Estimated by a model fitted to DFT

According to estimated HSE06, a vanadium interstitial adjacent to arsenic substituting for oxygen in ceria (cerium dioxide) [No. 225] has a binding energy (positive if they attract) (between neutral defects) of 1.97 eV.